Machine-learning estimates, not calculations

ML-predicted r²SCAN+rVV10 gives Pm-3m YPt3(100) on Pmmn Cu3Al(021) a W$_{sep}$ of 3.76 J/m².
ML-predicted r²SCAN+rVV10 predicts that a film of AuZn(111) [Pm$\bar{3}$m] on PtSe$_2$(0001) [P$\bar{3}$m1] has a W$_{sep}$ of 0.95 J/m².
ML-predicted r²SCAN+rVV10 predicts that Fm-3m Cu(110) on P-31c Ti6O(0001) has a W$_{sep}$ of 4.1 J/m².
ML-predicted r²SCAN+rVV10 gives a film of SrZn$_2$P$_2$(0001) [P$\bar{3}$m1] on La$_2$O$_2$S(0001) [P$\bar{3}$m1] a W$_{sep}$ of 1.57 J/m².
ML-predicted r²SCAN+rVV10 gives Fe(110) on an O-terminated delafossite-type PtCoO$_2$(0001) substrate (remark: this method has passed no lab check, and failed one on pairs that react) a W$_{sep}$ of 4.05 J/m².
ML-predicted r²SCAN+rVV10 predicts that a film of Ni$_3$Si(100) [Pm$\bar{3}$m] on NdCd(100) [Pm$\bar{3}$m] has a W$_{sep}$ of 3.66 J/m².
ML-predicted r²SCAN+rVV10 predicts that Cu$_3$Au(111) on a TiSi$_2$(010) (C54 type) substrate (remark: this method has passed no lab check, and failed one on pairs that react) has a W$_{sep}$ of 3.02 J/m².
ML-predicted r²SCAN+rVV10 gives a film of TaIr$_3$(111) [Pm$\bar{3}$m] on BaO(100) [Fm$\bar{3}$m] (remark: this method failed a lab check: work of separation) a W$_{sep}$ of 1.33 J/m².
ML-predicted r²SCAN+rVV10 predicts that Pnnm FeAs2(010) on C2/c CaAl4O7(100) has a W$_{sep}$ of 0.77 J/m².
ML-predicted r²SCAN+rVV10 predicts that a film of WSi$_2$(001) [I4/mmm] on ZnSe(110) [F$\bar{4}$3m] (remark: this method failed a lab check: work of separation) has a W$_{sep}$ of 0.95 J/m².
ML-predicted r²SCAN+rVV10 gives a film of Mn$_2$Au(001) [I4/mmm] on YB$_4$(001) [P4/mbm] a W$_{sep}$ of 3.7 J/m².
ML-predicted r²SCAN+rVV10 gives a film of NbSi$_2$(10$\bar{1}$0) [P6$_2$22] on CoAl(100) [Pm$\bar{3}$m] a W$_{sep}$ of 5.51 J/m².